Machine-learning estimates, not calculations

Calculations on B on Ga's site next to La on Ga's site in wurtzite GaN [P63mc] with surrogate HSE06 hybrid DFT yield a complex binding energy for (B_{Ga}–La_{Ga})^× from B_{Ga}^× + La_{Ga}^× (> 0 is attractive) of 0.57 eV.
With ML-estimated HSE06 hybrid DFT, we obtain for the Zr_{In}-Li_{i} complex in bixbyite diindium trioxide a complex binding energy for (Zr_{In}–Li_{i})^•• from Zr_{In}^• + Li_{i}^• (> 0 is attractive) of -0.35 eV.